Estimates for ideal, clean interfaces

| Formula | Theory | Ideal work of separation [J/m2] |
|---|---|---|
| anti-K2NiF4-type Ca₄P₂O(001)/orthorhombic perovskite BaTiO₃(100) junction | ML-predicted r2SCAN+rVV10 | 1.6 |
| cubic Xe(110)/tetragonal CdGeAs₂(100) junction | ML-predicted r2SCAN+rVV10 | 0.2 |
| C54 RuAl₂(001)/orthorhombic Sr₂PdO₃(001) junction | ML-predicted r2SCAN+rVV10 | 0.9 |
| cubic Cu₃TaS₄(100)/cubic FeS₂(100) junction | ML-predicted r2SCAN+rVV10 | 1 |